Output of a DFT surrogate for possibly hypothetical materials (not simulated directly)

Formula; Symmetry; Case; Method; Remark; Result
amorphous Sr46Al30Ge24 oxide; -; -; ML-HSE06; a learned potential made the glass; predicted band gap including tail states 4.76 eV
B24.4Si9.1K7.9O58.7 glass; -; -; ML-r2SCAN with HSE06's shift; "a learned potential made the glass; this method failed a lab check"; predicted band gap energy by the Tauc method 7.11 eV
SrCaNi10Ge6; R-3m, rhombohedral; -; ML-r2SCAN; -; shear modulus μ 42.4 GPa
AlBr2; Pnna, orthorhombic; -; ML-r2SCAN+rVV10; -; shear modulus μ 6.0 GPa
CaSe(100) with a MgF2(110) overlayer; -; -; ML-r2SCAN+rVV10; this method failed a lab check; work of separation 0.48 J m-2
Ni5MnO4(BO3)2; Pmc21, orthorhombic; -; ML-r2SCAN+U; -; shear modulus μ 82 GPa
LiSn2N3(100) surface; Cmc21, orthorhombic; from the bulk band edges; ML-r2SCAN; -; valence band maximum below the vacuum level 5.76 eV
Ru2P on CdZnTe2(110); -; -; ML-r2SCAN; -; energy per unit interface area 1.02 J m-2
TiZn3 on c-BN(110); -; -; ML-r2SCAN with HSE06 band edges; this method failed a lab check; n-SBH 3.02 eV
BaAl2SiS6; P-42m, tetragonal; substitutional Tc on the Ba site (Tc_Ba); ML-HSE06; further charges may be stable; acceptor level (0/-) above E_v 2.68 eV
gallium-germanium-sulfur glass (41 at.% Ga, 9 at.% Ge and 50 at.% S); -; -; ML-r2SCAN+D3; a learned potential made the glass; energy of formation -0.60 eV/atom
HfZr2N4; C2/m, monoclinic; neutral N vacancy (V_N), N-rich chemical potentials; ML-r2SCAN; -; E_form 2.90 eV